# A fitted model's guesses for materials that may not exist

We ran ML-r2SCAN+rVV10 on the (210) orthorhombic RbAl(NH2)4 surface (space group Pnma) (from the bulk band edges) and found that its ionisation energy is 4.82 eV.

When the point defect O_i in monoclinic SrMo3O10 (space group P21/c) is calculated with ML-r2SCAN with HSE06 band edges (remark: further charges may be stable), the (+/0) charge transition level above the VBM is 1.74 eV.

We ran ML-r2SCAN+D3 on amorphous Ga21Si6Se73 (remark: a learned potential made the glass) and found that its energy of formation per atom is -0.32 eV per atom.

We ran ML-HSE06 hybrid DFT on trigonal SrZnBe2(BO3)2F2 (space group P-3) and found that its total (electronic + ionic) dielectric constant is 9.4.